Al4 Au2 Pd3 (C2/m, #12) by ML-r2SCAN -> highest plasma frequency ωp in any direction 6.90 eV
Cu15 Rh4 Zn1 (C2/m, #12) by ML-r2SCAN -> highest plasma frequency ωp in any direction 4.78 eV
Dy1 Gd1 Ir1 Mg3 Rh1 (C2/m, #12) by ML-r2SCAN -> highest plasma frequency ωp in any direction 3.58 eV
Cu2 Gd1 La2 O8 Ru1 (P63/mmc, #194) by ML-r2SCAN+U -> highest plasma frequency ωp in any direction 0.79 eV
Pd1 Y2 (Pnma, #62) by ML-r2SCAN -> highest plasma frequency ωp in any direction 2.92 eV
Cu7 La2 Te3 (P2/m, #10) by ML-r2SCAN -> highest plasma frequency ωp in any direction 3.48 eV
Ga7 Zr3 (C2/m, #12) by ML-r2SCAN -> highest plasma frequency ωp in any direction 4.55 eV
In5 Ir1 Y3 (P-62m, #189) by ML-r2SCAN -> highest plasma frequency ωp in any direction 3.29 eV